Surrogate-model predictions

At the ML-r²SCAN+rVV10 level, tetragonal Y2Ge2O7(001)/cubic AgSbF6(100) shows a work of separation of 1.18 J/m^2.

At the ML-r²SCAN+rVV10 level, cubic MgO(100)/hexagonal SrCuAs(10-10) shows a work of separation of 0.65 J/m^2.

According to ML-r²SCAN+rVV10, Ca(111) on YF3(111) (β-YF3 structure) (remark: this method failed a lab check: a work of adhesion's change between two substrates) has a work of separation of 0.93 J/m^2.

According to ML-r²SCAN+rVV10, cubic Ni3Si(110)/cubic SiGe(110) (remark: this method failed a lab check: work of separation) has a work of separation of 4.01 J/m^2.

According to ML-r²SCAN+rVV10, I41/amd TbPO4(100) on R-3m CuInO2(01-12) has a work of separation of 1.26 J/m^2.

At the ML-r²SCAN+rVV10 level, cubic Sc4C3(100)/rhombohedral RhF3(10-14) shows a work of separation of 5.06 J/m^2.

According to ML-r²SCAN+rVV10, cubic Fe(110)/hexagonal TaGe2(10-11) has a work of separation of 3.53 J/m^2.

At the ML-r²SCAN+rVV10 level, P6222 TaGe2(10-10) on Fm-3m LaSb(100) shows a work of separation of 1.62 J/m^2.

According to ML-r²SCAN+rVV10, Pnma NiSi(011) on Pnma Ni3B(010) has a work of separation of 4.52 J/m^2.

At the ML-r²SCAN+rVV10 level, P63/mmc Hf(10-11) on Fm-3m Au(111) shows a work of separation of 3.96 J/m^2.

According to ML-r²SCAN+rVV10, Sr(111)/NiSi2(111) (remark: this method has passed no lab check, and failed one on pairs that react) has a work of separation of 2.03 J/m^2.

At the ML-r²SCAN+rVV10 level, rhombohedral MoB2(10-11)/orthorhombic Ni2Ge(100) shows a work of separation of 3.89 J/m^2.

According to ML-r²SCAN+rVV10, CuZn(110)/LaScO3(010) (remark: this method failed a lab check: a work of adhesion's change between two substrates) has a work of separation of 1.37 J/m^2.

At the ML-r²SCAN+rVV10 level, cubic LiGa(111)/orthorhombic CuSe2(010) shows a work of separation of 1.75 J/m^2.

According to ML-r²SCAN+rVV10, tetragonal VNi3(001)/cubic LaNi2(110) has a work of separation of 3.82 J/m^2.

At the ML-r²SCAN+rVV10 level, Ni(001) on Ga2O3(11−20) (corundum structure) (remark: this method failed a lab check: a work of adhesion's change between two substrates) shows a work of separation of 2.05 J/m^2.

According to ML-r²SCAN+rVV10, tetragonal ZnCN2(100)/hexagonal BaAl2O4(0001) has a work of separation of 1.42 J/m^2.

At the ML-r²SCAN+rVV10 level, orthorhombic YGe(010)/hexagonal Ti2AlN(0001) shows a work of separation of 3.37 J/m^2.

According to ML-r²SCAN+rVV10, Bi(0001)/Si-terminated Mo5Si3(110) (remark: this method has passed no lab check, and failed one on pairs that react) has a work of separation of 0.8 J/m^2.

At the ML-r²SCAN+rVV10 level, Cmc21 MoP2(111) on P-3m1 NiTe2(0001) shows a work of separation of 0.93 J/m^2.

According to ML-r²SCAN+rVV10, cubic Ta3Al2C(100)/cubic MgCu2(100) has a work of separation of 3.57 J/m^2.

At the ML-r²SCAN+rVV10 level, cubic NbRh3(100)/tetragonal Ba3TiS5(001) (remark: this method failed a lab check: work of separation) shows a work of separation of 1.57 J/m^2.

According to ML-r²SCAN+rVV10, rhombohedral PtTe(0001)/cubic Au(110) has a work of separation of 1.27 J/m^2.

At the ML-r²SCAN+rVV10 level, monoclinic As2S3(010)/rhombohedral Sb2Te3(0001) shows a work of separation of 0.25 J/m^2.

At the ML-r²SCAN+rVV10 level, Pbca PdSe2(001) on Amm2 BaTiO3(100) shows a work of separation of 0.68 J/m^2.

At the ML-r²SCAN+rVV10 level, orthorhombic CoB(210)/tetragonal Ca2ZnN2(001) (remark: this method failed a lab check: work of separation) shows a work of separation of 1.32 J/m^2.

According to ML-r²SCAN+rVV10, orthorhombic Nb5B6(010)/hexagonal Zn(0001) has a work of separation of 3.33 J/m^2.

At the ML-r²SCAN+rVV10 level, orthorhombic Mo2C(111)/tetragonal K2PdCl4(001) (remark: this method failed a lab check: work of separation) shows a work of separation of 1.84 J/m^2.

According to ML-r²SCAN+rVV10, Zr(0001) on Ta-ended TaN(0001) (tungsten carbide structure) (remark: this method has passed no lab check, and failed one on pairs that react) has a work of separation of 4.63 J/m^2.

At the ML-r²SCAN+rVV10 level, hexagonal AlB2(0001)/tetragonal RbAlF4(100) (remark: this method failed a lab check: work of separation) shows a work of separation of 0.46 J/m^2.

At the ML-r²SCAN+rVV10 level, Au(111) on KCl(110) (rock salt structure) (remark: this method failed a lab check: a work of adhesion's change between two substrates) shows a work of separation of 0.44 J/m^2.

According to ML-r²SCAN+rVV10, orthorhombic Mo2C(010)/cubic YIr2(110) has a work of separation of 4.22 J/m^2.